All values below are estimates from a machine-learned model of what the named method would give, not calculations or measurements. Some random noise has been added.

Question: For Ge with one H atom in an interstitial position sitting right next to the N_Ge substitutional defect, what is the defect-pair binding energy (all species neutral, positive for attraction) in ML-estimated HSE06? Answer: 2.55 eV.
Q: What is the ML-estimated HSE06 neutral-interstitial binding energy for an extra Zn atom between lattice sites attached to a dopant-vacancy complex of composition In2V in Ge (Fd-3m)? A: about 2.8 eV.
For interstitial C held at the dopant-decorated vacancy GaV in germanium, we find the ML-estimated HSE06 trapping energy (energy released when the neutral cluster binds one more neutral interstitial) to be 4.9 eV.
Note that the ML-estimated HSE06 interstitial trapping energy (energy before capture minus energy after, neutral charge states throughout) for the dopant-decorated vacancy TeV in Si (Fd-3m) after capturing an extra Al atom between lattice sites is 5.3 eV.
The short answer is that the ML-estimated HSE06 binding energy (drop in energy from two distant neutral defects to one neutral pair) for interstitial Hf and substitutional Se on neighbouring sites in Si (Fd-3m) is 1.2 eV.
According to ML-estimated HSE06, the defect-pair binding energy (all species neutral, positive for attraction) for the 1NN complex of one Bi atom in place of a host Ge atom with Ca on the Ge sublattice in germanium equals 1.7 eV.
The neutral complex binding energy obtained with ML-estimated HSE06 for a defect pair in SiGe (F-43m) with the Ag-on-Ge substitution next to the H-on-Ge substitution is 1.3 eV.
Question: For a pair of adjacent defects in silicon comprising interstitial Na and Ru on the Si sublattice, what is the defect binding energy (pair and separate parts all uncharged, positive means bound) in ML-estimated HSE06? Answer: about 1.27 eV.
Here the trapping energy (energy released when the neutral cluster binds one more neutral interstitial) for Ge containing the Pd interstitial attached to a dopant-vacancy complex of composition Te4V is given by ML-estimated HSE06 as 0.9 eV.
The ML-estimated HSE06 prediction for the defect-pair binding energy (all species neutral, positive for attraction) of the nearest-neighbour pair of the V_Si defect and the Be-on-Si substitution in SiGe is 0.8 eV.
The complex binding energy (sum of the two neutral formation energies minus that of the neutral pair) obtained with ML-estimated HSE06 for Sb on a host lattice site next to an interstitial Ta atom in germanium is 0.6 eV.
The ML-estimated HSE06 neutral-pair binding energy (positive when the pair is more stable than its separate neutral parts) for an interstitial Co atom paired with substitutional Sc on the Si site at nearest-neighbour distance in SiGe, ordered as zinc blende (the real alloy is random) is 1.2 eV.
If you need the association energy (energy released on pairing, with all species neutral) for Cl occupying one Si site in the first coordination shell of one Al atom in an interstitial position in silicon, ML-estimated HSE06 gives 3.2 eV.
Note on the defect in germanium made by adding one Mo atom in an interstitial position to a cluster of three S substituted next to a vacancy (remark: all defects neutral): binding energy of the added interstitial with ML-estimated HSE06 is 1.9 eV.
The ML-estimated HSE06 prediction for the pairing energy (isolated neutral defects minus neutral pair, positive if bound) of Si with one Li atom in an interstitial position sitting right next to Pd occupying one Si site is about 1.8 eV.
